Task: estimate the ML-r²SCAN result for Rb8Ga3B21O40 in P21/c.
Answer: shear modulus 21 GPa

Q: What does ML-r²SCAN+rVV10 give for In4SbS8 in Cm?
A: The shear modulus is 12 GPa.

Task: estimate the ML-r²SCAN+rVV10 result for the (210) surface plane of CoFeAlSe4 in P4122 (from the bulk band edges).
Answer: VBM depth below vacuum 5.6 eV

Task: estimate the ML-r²SCAN with HSE06 band edges result for the diamond(111)–W2B interface (remark: this method failed a lab check).
Answer: n-type Schottky barrier 4.3 eV

Q: What does ML-r²SCAN give for a single H ↔ K site swap in C4H3KN2O4 in C2/c (charge: 0)?
A: The antisite pair formation energy (nearby sites) is 2.3 eV.

Q: What does ML-r²SCAN give for ZnZrN2 in I-42d (remark: without LO-TO splitting)?
A: The highest Γ-point phonon frequency is 729 cm-1.

Task: estimate the ML-RPBE result for the (100) surface plane of BaLa2Sb2 in P4/mbm.
Answer: RPBE-calculated hydrogen adsorption energy ΔE_H* -0.7 eV

Task: estimate the ML-r²SCAN result for Cr2Sn7 in P-31m.
Answer: plasma energy 3.9 eV